a-Al2O3-HfO2-ZrO2-SiO2 (24.6 mol% HfO2, 15.9 mol% ZrO2 and 14.5 mol% SiO2, balance Al2O3) by ML-r²SCAN with HSE06's shift (remark: a learned potential made the glass; this method failed a lab check) => predicted Tauc gap 5.7 eV
amorphous Nb2O5-doped SnO2 (18.3 mol% Nb2O5) by ML-r²SCAN with HSE06's shift (remark: a learned potential made the glass; this method failed a lab check) => predicted Tauc gap 3.4 eV
a-Ge22In28S28Se22 by ML-r²SCAN with HSE06's shift (remark: a learned potential made the glass; this method failed a lab check) => predicted Tauc gap 0.8 eV
a-SnOxNy (N/(N+O) = 0.88) by ML-r²SCAN with HSE06's shift (remark: a learned potential made the glass; this method failed a lab check) => predicted Tauc gap 1.4 eV
a-Si0.59Al0.24Y0.17OxNy (N/(N+O) = 0.3) by ML-r²SCAN with HSE06's shift (remark: a learned potential made the glass; this method failed a lab check) => predicted Tauc gap 5.1 eV
amorphous As25Ge12S46Se17 by ML-r²SCAN with HSE06's shift (remark: a learned potential made the glass; this method failed a lab check) => predicted Tauc gap 2.1 eV
a-Ga0.85Nb0.15O1.65 by ML-r²SCAN with HSE06's shift (remark: a learned potential made the glass; this method failed a lab check) => predicted Tauc gap 4.1 eV
amorphous Sb17Te57Se26 by ML-r²SCAN with HSE06's shift (remark: a learned potential made the glass; this method failed a lab check) => predicted Tauc gap 0.6 eV
a-Na2O-SiO2-HfO2 (37.4 mol% SiO2 and 18.7 mol% HfO2, balance Na2O) by ML-r²SCAN with HSE06's shift (remark: a learned potential made the glass; this method failed a lab check) => predicted Tauc gap 5.0 eV
a-Y0.75La0.25O1.5 by ML-r²SCAN with HSE06's shift (remark: a learned potential made the glass; this method failed a lab check) => predicted Tauc gap 5.1 eV
a-Ge22In21Sb9Se48 by ML-r²SCAN with HSE06's shift (remark: a learned potential made the glass; this method failed a lab check) => predicted Tauc gap 0.6 eV
a-Ga15Sb73Se12 by ML-r²SCAN with HSE06's shift (remark: a learned potential made the glass; this method failed a lab check) => predicted Tauc gap 0.3 eV